Machine-learning estimates, not calculations

Calculations on the Ge_C-Fe_i pair in 4H-SiC [P63mc] with surrogate HSE06 yield a binding energy (positive if they attract) (Ge_C(0) + Fe_i(0) → Ge_C–Fe_i(0)) of 0.18 eV.
With ML-predicted HSE06, we obtain for the O interstitial immediately neighbouring P at a site normally held by O in alpha-Al2O3 [R-3c] a reaction energy gain for P_O(+1) + O_i(0) → P_O–O_i(+1) of 2.75 eV.
Calculations on a nearest-neighbor pair of nitrogen in place of one oxygen atom and barium on the zinc site in wurtzite ZnO [P63mc] with ML-estimated HSE06 yield a fixed-charge binding energy for Ba_Zn(0) + N_O(+3) → Ba_Zn–N_O(+3) of 0.63 eV.
With ML-HSE06, we obtain for substitutional Mn on the Hf site as a nearest neighbour of the Ba-on-Hf substitution in monoclinic HfO2 a reaction energy gain for Ba_Hf(-2) + Mn_Hf(-3) → Ba_Hf–Mn_Hf(-5) of -0.95 eV.
With ML-estimated HSE06, we obtain for the 1NN complex of In at a site normally held by Ge with interstitial Cl in germanium a binding energy (positive if they attract) (Fermi level at the conduction band's bottom) of 0.47 eV.
With surrogate HSE06, we obtain for the first-neighbour pair formed by Li occupying one Be site and N at a site normally held by O in bromellite (BeO) a neutral complex dissociation energy of 1.74 eV.
With surrogate HSE06, we obtain for the nearest-neighbour configuration of the O interstitial and a single Ag atom replacing Zn in zinc-blende ZnS a pair binding energy at total charge -1 of 0.19 eV.
With ML-HSE06, we obtain for the first-neighbour pair formed by the V_Se defect and substitutional Na on the Zn site in zinc-blende ZnSe a binding energy (positive if they attract) (between neutral defects) of 1.97 eV.
Calculations on a complex of a B atom occupying an Al site and substitutional Br on the N sublattice in wurtzite AlN with surrogate HSE06 yield a binding energy with pair and constituents neutral of 1.46 eV.
Calculations on the F_i defect adjacent to As on the N sublattice in wurtzite GaN with ML-HSE06 yield a binding energy (positive if they attract) (As_N(+1) + F_i(+1) → As_N–F_i(+2)) of 1.42 eV.
Calculations on one Al atom in place of a host Ti atom with substitutional Hf on the Ti site as its nearest neighbour in rutile TiO2 with surrogate HSE06 yield a fixed-charge binding energy for Al_Ti(+1) + Hf_Ti(0) → Al_Ti–Hf_Ti(+1) of 0.04 eV.
With surrogate HSE06, we obtain for the I-on-O substitution in the first coordination shell of substitutional Al on the Si site in α-quartz SiO2 a binding energy when E_F lies at mid-gap of 1.81 eV.
With estimated HSE06, we obtain for Na on Ga's site next to Te on O's site in crystalline InGaZnO4, with Ga and Zn ordered in rows an association energy for Na_Ga(0) + Te_O(+2) → Na_Ga–Te_O(+2) of 3.68 eV.
With ML-HSE06, we obtain for interstitial Cu next to interstitial Li in fluorite CeO2 a binding energy for Cu_i(+3) + Li_i(+1) → Cu_i–Li_i(+4) of -0.05 eV.
With ML-predicted HSE06, we obtain for Ga on Hf's site next to Sc on Hf's site in Hf0.5Zr0.5O2 in hafnia's polar orthorhombic form, with Hf and Zr in alternate (001) planes a binding energy evaluated at the conduction band's bottom of -0.3 eV.
With ML-HSE06, we obtain for a complex of C on the Cd site and Mg substituting for Cd in zinc-blende CdTe an energy released by the reaction C_Cd(0) + Mg_Cd(0) → C_Cd–Mg_Cd(0) of 0.24 eV.
Calculations on substitutional Ba on the Zr site next to Nb at a site normally held by Zr in m-ZrO2 with surrogate HSE06 yield a binding energy (positive if they attract) (between neutral defects) of 2.58 eV.
Calculations on one F atom in place of a host As atom paired with the N-on-As substitution at nearest-neighbour distance in zinc-blende GaAs [F-43m] with surrogate HSE06 yield a charge-conserving binding energy for F_As(+2) + N_As(0) → F_As–N_As(+2) of 0.31 eV.
Calculations on a complex of a Cl interstitial and a Co interstitial in diamond cubic Si [Fd-3m] with ML-HSE06 yield a binding energy (positive if they attract) (between neutral defects) of 0.93 eV.
Calculations on Mg occupying one La site next to Mn on the Al sublattice in rhombohedral LaAlO3 with ML-estimated HSE06 yield a pair binding energy at total charge +2 of 0.6 eV.
Calculations on the Cl_O-C_i pair in bixbyite In2O3 with ML-predicted HSE06 yield a binding energy (attraction positive) for Cl_O(+1) + C_i(+4) → Cl_O–C_i(+5) of -1.52 eV.